Compound	Symmetry	Theory	Remark	Result
NbRuS₄	C2/m	ML-HSEsol	without LO-TO splitting	highest optical phonon frequency at Γ 404 cm^-1
Mg5Bi2	C2/c	ML-r2SCAN+rVV10	-	modulus of elasticity in shear 12.3 GPa
C₆F₅GaO₆P₂	P2₁/c	ML-r2SCAN+rVV10	-	enthalpy of formation -1.50 eV atom⁻¹
BaSb₂Te₄	C2/m	ML-r2SCAN and r2SCAN+rVV10	-	low-frequency dielectric constant 39.1